Rough figures, taken from calculations and perturbed at random

crystal, system, method, remark, migration energy (within the (0 0 1) plane) [eV]
α-Al2O3, Sn(Al) diffusing via V(Al) with charge -2, approximate r2SCAN, "1 of the search's elastic bands or relaxations gave no result, which could hide a lower path", 2.47